Values estimated by a neural network for real and hypothetical materials:

We ran ML-r²SCAN+rVV10 on bilayer Cd3Si2O5(OH)4 (group 185) (remark: this method failed a lab check) and found that its work of separation is 0.41 J/m².